Machine-learning estimates, not calculations

I-42m Ag2BaGeS4(001) on top of Pna21 BeSiN2(010) / ML-r2SCAN+rVV10 / work of interfacial separation 1.08 J/m^2
R-3m Ba3V2O8(01-12) on top of I-42d ZnGeAs2(110) / ML-r2SCAN+rVV10 / work of interfacial separation 0.69 J/m^2
Pm-3m YB6(110) on top of P4mm BaTiO3(210) / ML-r2SCAN+rVV10 (remark: this method failed a lab check: work of separation) / work of interfacial separation 1.94 J/m^2
Pm-3m HoTl(110) on top of Fdd2 Au2O3(010) / ML-r2SCAN+rVV10 (remark: this method failed a lab check: work of separation) / work of interfacial separation 4.88 J/m^2
Pm-3m SrHg(110) on top of P63/mmc PtSn(10-10) / ML-r2SCAN+rVV10 / work of interfacial separation 1.94 J/m^2
Fm-3m Co2FeAl(111) on top of Cmcm La3TaO7(110) / ML-r2SCAN+rVV10 (remark: this method failed a lab check: work of separation) / work of interfacial separation 1.86 J/m^2
Pm-3m KMgF3(100) on top of Fm-3m CaTe(100) / ML-r2SCAN+rVV10 / work of interfacial separation 0.45 J/m^2
P4/mbm Ta3B2(110) on P6/mmm HfB2(10-11) / ML-r2SCAN+rVV10 / work of interfacial separation 5.07 J/m^2